A fitted model's guesses (not first-principles results)

compound & space group & case & method & remark & result \\
\hline
1L-MoS₂/a-Ta₀.₉Hf₀.₁O₂.₄₅ interface & - & - & ML-r2SCAN with hybrid band edges & a learned potential made the glass; this method failed a lab check & electron barrier height 1.18 eV \\
orthorhombic La₄TiCu₃ & Pmm2, No. 25 & - & ML-DFT (r2SCAN) & - & shear modulus 11.7 GPa \\
monoclinic NaNb₃O₈ & P2₁/c, No. 14 & at 300 K & ML-DFT (r2SCAN) & - & monoisotopic lattice thermal conductivity 2.84 W/(m K) \\
monoclinic Ba₃La₂O₈ & Pc, No. 7 & - & ML-hybrid DFT (HSE06) & - & high-frequency dielectric constant ε_∞ 3.57 \\
K2Sn2Si2O7 & P-4b2 & - & ML-DFT (r2SCAN) & - & B_0 47.8 GPa \\
diamond (100) covered by VIr & - & - & ML-r2SCAN with HSE06 band edges & this method failed a lab check & E_c − E_F at the interface 4.07 eV \\
Y₃Au/a-ZrO₂ gate stack & - & - & ML-DFT (r2SCAN) & a learned potential made the glass; this method failed a lab check & effective work function 3.57 eV \\
hexagonal CuScO₂ & P6₃/mmc, No. 194 & interstitial tungsten atom & ML-DD-RSH-CAM & further charges may be stable & (0/+1) CTL above the VBM 2.53 eV \\
TiGe3O8 & P-1 & - & ML-r2SCAN and HSE06 & - & total (electronic + ionic) dielectric constant 19.1 \\
interface of Si₀.₆₈₇₅Ge₀.₃₁₂₅ with Si₀.₀₆₂₅Ge₀.₉₃₇₅, (001) orientation, at the in-plane lattice constant of AlAs₀.₇₅Sb₀.₂₅ & - & - & ML-HSE06+SOC & this method failed a lab check & band offset CBM(second layer) − CBM(first layer) 0.40 eV \\
rhombohedral Li₂PbNb₆Cl₁₈(011̄2) surface & R3̄, No. 148 & - & ML-RPBE & - & OH adsorption energy (RPBE) 0.17 eV \\
cubic Ca₆HfO₈ & Fm3̄m, No. 225 & - & ML-r2SCAN, quasi-harmonic to first order & - & mean linear thermal expansion coefficient at 300 K from r2SCAN 10.9 ×10⁻⁶ K⁻¹ \\
rhombohedral Sr₃YTi₄Ir₁₁ & R3̄m, No. 166 & interchange of one Sr atom and one Y atom, charge: 0 & ML-DFT (r2SCAN) & - & formation energy of a pair of neighbouring anti-site defects 0.11 eV \\
TeO₂–Y₂O₃ glass (88.9 mol% TeO₂, 11.1 mol% Y₂O₃) & - & - & ML-hybrid DFT (HSE06) & a learned potential made the glass & estimated electronic gap counting tail states 3.55 eV \\
Li12In3GaGe4Se20 & Cc & temperature: 300 & ML-r2SCAN+rVV10 & - & average lattice thermal conductivity κ_L at 300 K without isotope scattering (Boltzmann transport equation, r2SCAN) 1.82 W/(m K) \\
TiGe & Pnma & (210) surface & ML-DFT (r2SCAN) & - & vacuum work function 4.35 eV \\
tetragonal Sc₂₀V₈S₂₅O₂₅ & I4̄, No. 82 & - & ML-r2SCAN+U and HSE06 & - & high-frequency dielectric constant ε_∞ 6.58 \\
Mg₃Co/a-ZrO₂ gate stack & - & - & ML-DFT (r2SCAN) & a learned potential made the glass & work of separation W_sep without relaxation 1.85 J/m^2 \\
AlN (0001̄) covered by RuB₂ & - & - & ML-DFT (r2SCAN) & - & interfacial energy 2.29 J/m^2 \\
amorphous Ge38Sb18S31Se13 & - & - & ML-DFT (r2SCAN) & a learned potential made the glass & total dielectric constant (electronic + ionic) 20.4 \\
trigonal Pr₆TaSbBr₁₂O₈ & P3m1, No. 156 & - & ML-r2SCAN+rVV10 & - & electron band mass 1.90 m_e \\
monoclinic CsKCdBr₄ & P2₁/m, No. 11 & - & ML-r2SCAN+rVV10 & - & electron band mass 0.42 m_e \\
hexagonal KLuO₂ & P6₃/mmc, No. 194 & - & ML-DFT (r2SCAN) & - & estimated bandgap energy 4.39 eV \\
interface of In₀.₅Al₀.₁₂₅Ga₀.₃₇₅As with In₀.₈₁₂₅Al₀.₁₈₇₅P, (001) orientation, at the in-plane lattice constant of InP & - & - & ML-HSE06+SOC & this method failed a lab check & band offset VBM(first layer) − VBM(second layer) 0.42 eV \\